Surrogate-model predictions

Task: estimate the ML-estimated r²SCAN+rVV10 result for Fm-3m LuS(100) on F-43m InAs(100) (remark: this method failed a lab check: work of separation).
Answer: interfacial work of separation 1.1 J m-2

Task: estimate the ML-estimated r²SCAN+rVV10 result for cubic TbHg(111) with a tetragonal Sn(101) overlayer.
Answer: interfacial work of separation 2.1 J m-2

Q: What does ML-estimated r²SCAN+rVV10 give for cubic ThGe(100) with an orthorhombic V2C(110) overlayer?
A: The interfacial work of separation is 3 J m-2.

Q: What does ML-estimated r²SCAN+rVV10 give for orthorhombic Ta3S2(010) with a cubic NdPt2(100) overlayer?
A: The interfacial work of separation is 1.5 J m-2.

Q: What does ML-estimated r²SCAN+rVV10 give for cubic Na2Te(111) with a cubic ScS(100) overlayer (remark: this method failed a lab check: work of separation)?
A: The interfacial work of separation is 0.2 J m-2.

Q: What does ML-estimated r²SCAN+rVV10 give for cubic K2Se(110) with an orthorhombic CoAsS(010) overlayer?
A: The interfacial work of separation is 0.4 J m-2.

Task: estimate the ML-estimated r²SCAN+rVV10 result for cubic PbSe(100) with an orthorhombic Fe3C(110) overlayer (remark: this method failed a lab check: work of separation).
Answer: interfacial work of separation 1.5 J m-2

Q: What does ML-estimated r²SCAN+rVV10 give for YSi(111) (CrB type) covered by Al(111) (remark: this method has passed no lab check, and failed one on pairs that react)?
A: The interfacial work of separation is 1.7 J m-2.